- Mg11Be2Te7Se5S (I-4): ML-r2SCAN isotope-pure κ_ph at T = 300 K, averaged over directions (BTE, r2SCAN) 9 W m⁻¹ K⁻¹
- Mg2O8Zr3 (#12), at 300 K: ML-r2SCAN κ_L (isotopically pure) 6 W m⁻¹ K⁻¹
- KMoRbS4 (#62), at 300 K: ML-r2SCAN+rVV10 κ_L (isotopically pure) 0.4 W m⁻¹ K⁻¹
- HfMo3S8 (#187), at 300 K: ML-r2SCAN+rVV10 κ_L (isotopically pure) 56 W m⁻¹ K⁻¹
- La6Mn4In2Te5S10 (Pm), at 300 K: ML-r2SCAN+rVV10 κ_L (isotopically pure) 0.9 W m⁻¹ K⁻¹
- Cd4Be13S16 (C2), temperature: 300: ML-r2SCAN isotope-pure κ_ph at T = 300 K, averaged over directions (BTE, r2SCAN) 10 W m⁻¹ K⁻¹
- SeSiTe (#2), at 300 K: ML-r2SCAN+rVV10 κ_L (isotopically pure) 1.9 W m⁻¹ K⁻¹
- GdO6PaRa2 (#1): ML-r2SCAN+D4 isotope-pure κ_ph at T = 300 K, averaged over directions (BTE, r2SCAN) 1.8 W m⁻¹ K⁻¹
- GeTe2O6 (R3), at 300 K: ML-r2SCAN+rVV10 κ_L (isotopically pure) 6 W m⁻¹ K⁻¹
- AlH6Ir (#149), at 300 K: ML-r2SCAN κ_L (isotopically pure) 14 W m⁻¹ K⁻¹
- F9GdNd3Y2 (#12): ML-r2SCAN+rVV10 isotope-pure κ_ph at T = 300 K, averaged over directions (BTE, r2SCAN) 4 W m⁻¹ K⁻¹
- CoCu2O3Rb (#136), at 300 K: ML-r2SCAN κ_L (isotopically pure) 2.0 W m⁻¹ K⁻¹
- BrClINbO (#5), at 300 K: ML-r2SCAN+rVV10 κ_L (isotopically pure) 2.7 W m⁻¹ K⁻¹
- ErCrGa2O6 (C2/m), at 300 K: ML-r2SCAN+U κ_L (isotopically pure) 11 W m⁻¹ K⁻¹
- K2BeSnS4 (I-4): ML-r2SCAN+rVV10 isotope-pure κ_ph at T = 300 K, averaged over directions (BTE, r2SCAN) 1.2 W m⁻¹ K⁻¹
- CaNpO6V (#14), at 300 K: ML-r2SCAN+U κ_L (isotopically pure) 2.4 W m⁻¹ K⁻¹
- ordered Hf2Si0.6Sn0.4O6 (#2), at 300 K: ML-r2SCAN+U κ_L (isotopically pure) 4 W m⁻¹ K⁻¹
- Li3PuS6Y2 (#12), at 300 K: ML-r2SCAN+rVV10 κ_L (isotopically pure) 2.3 W m⁻¹ K⁻¹
- InGa3S5 (R32), temperature: 300: ML-r2SCAN isotope-pure κ_ph at T = 300 K, averaged over directions (BTE, r2SCAN) 1.2 W m⁻¹ K⁻¹
- ordered Ba2Si1.2Ge0.8Te5 (#11), at 300 K: ML-r2SCAN κ_L (isotopically pure) 0.4 W m⁻¹ K⁻¹
- ordered Hg0.75Cd0.25O (#5), temperature: 300: ML-r2SCAN isotope-pure κ_ph at T = 300 K, averaged over directions (BTE, r2SCAN) 3.1 W m⁻¹ K⁻¹
- N3ScY2 (#12), temperature: 300: ML-r2SCAN isotope-pure κ_ph at T = 300 K, averaged over directions (BTE, r2SCAN) 9 W m⁻¹ K⁻¹
- Ca8Ge7MnO12S12 (#8): ML-r2SCAN isotope-pure κ_ph at T = 300 K, averaged over directions (BTE, r2SCAN) 1.3 W m⁻¹ K⁻¹
- Ba2O18Pd3Se3Sr (#1), at 300 K: ML-r2SCAN κ_L (isotopically pure) 2.1 W m⁻¹ K⁻¹
- GaGe3N5 (#30), at 300 K: ML-r2SCAN κ_L (isotopically pure) 61 W m⁻¹ K⁻¹
- BaSr3Pt4O12 (P-1), at 300 K: ML-r2SCAN κ_L (isotopically pure) 7 W m⁻¹ K⁻¹
- Ge3Sb6Te13S (R3m): ML-r2SCAN isotope-pure κ_ph at T = 300 K, averaged over directions (BTE, r2SCAN) 0.9 W m⁻¹ K⁻¹
- NaO3RbSeZn3 (#2), at 300 K: ML-r2SCAN κ_L (isotopically pure) 1.6 W m⁻¹ K⁻¹
- K3LuO4 (#2), at 300 K: ML-r2SCAN κ_L (isotopically pure) 2.3 W m⁻¹ K⁻¹
- OsSe2 (#58), temperature: 300: ML-r2SCAN+rVV10 isotope-pure κ_ph at T = 300 K, averaged over directions (BTE, r2SCAN) 40 W m⁻¹ K⁻¹
- Hg2GeSiP4 (I-4): ML-r2SCAN isotope-pure κ_ph at T = 300 K, averaged over directions (BTE, r2SCAN) 2.6 W m⁻¹ K⁻¹
- K7Na3CuSn9Po3Ir (I-4m2), temperature: 300: ML-r2SCAN isotope-pure κ_ph at T = 300 K, averaged over directions (BTE, r2SCAN) 0.4 W m⁻¹ K⁻¹